Surrogate-model predictions

At the ML-HSE06 level, the H_i-Na_i pair in diamond-cubic Ge shows a Fermi-level-dependent binding energy at the valence band's top of -0.05 eV. According to estimated HSE06, Ge on Si's site next to interstitial vanadium (V, which isn't a vacancy) in 3C-SiC (F-43m) (remark: shallow levels aren't counted) has a transition level above valence band (+3/+2) of 0.49 eV. At the ML-estimated HSE06 level, an Al_Si substitution paired with Au on the Si site in silicon (remark: shallow levels aren't counted) shows a E(+1/0) − E_VBM of 0.13 eV. At the ML-HSE06 level, the 1NN complex of In at a site normally held by C with the Al_C substitutional defect in diamond (remark: shallow levels aren't counted) shows a transition level above valence band (0/-1) of 3.82 eV. According to ML-predicted HSE06, P on O's site next to Sb on Ge's site in rutile GeO2 (P42/mnm) has a binding energy (positive if they attract) (Fermi level at the valence band's top) of -1.31 eV. At the ML-estimated HSE06 level, the La_W-H_i pair in 2H-WSe2 (P63/mmc) (remark: shallow levels aren't counted) shows a ε(0/-1) above the valence band maximum of 0.66 eV. According to ML-estimated r2SCAN, diffusion of interstitial vanadium in Ga1 P1 (q = 0) has a migration barrier of 1.1 eV. According to surrogate HSE06, a nearest-neighbor pair of a hydrogen interstitial and interstitial gallium in wurtzite GaN (P63mc) (remark: shallow levels aren't counted) has a ε(+2/0) referenced to the valence band edge of 2.55 eV. According to ML-predicted HSE06, the N-on-O substitution next to Lu occupying one Hf site in monoclinic HfO2 has a binding energy with the Fermi level at mid-gap of -0.42 eV. At the ML-predicted HSE level, interstitial vanadium paired with interstitial copper in bixbyite In₂O₃ shows a binding energy Eb (positive means attraction) for neutral defects of 0.39 eV. At the estimated HSE06 level, an interstitial vanadium atom paired with a native oxygen interstitial in sapphire (alumina) shows a binding energy (Fermi energy at mid-gap, energy released on pairing) of 2.47 eV. According to surrogate HSE06, Mo at a site normally held by Si in the first coordination shell of an interstitial Mn atom in sinoite (Si2N2O) has a binding energy (positive if they attract) (Mo_Si(+1) + Mn_i(+1) → Mo_Si–Mn_i(+2)) of 0.27 eV. At the ML-HSE06 level, the Be-on-Hf substitution with the Ti-on-Si substitution as its nearest neighbour in HfSiO4 (I41/amd) shows a binding energy associated with Be_Hf(+2) + Ti_Si(0) → Be_Hf–Ti_Si(+2) of 0.77 eV. At the estimated HSE06 level, an extra Cl atom between lattice sites as a nearest neighbour of one Ga atom in place of a host La atom in hexagonal La2O3 (P-3m1) shows an energy released by the reaction Ga_La(-2) + Cl_i(-1) → Ga_La–Cl_i(-3) of 0.5 eV. According to ML-HSE06, In on Si's site next to Mg on Si's site in beta-Si3N4 has a fixed-charge binding energy (q = -1) of 0.48 eV. At the ML-HSE06 level, the Be-on-Si substitution with Li at an interstitial site as its nearest neighbour in alpha-quartz SiO2 (remark: shallow levels aren't counted) shows a transition level above valence band (0/-1) of 1.76 eV.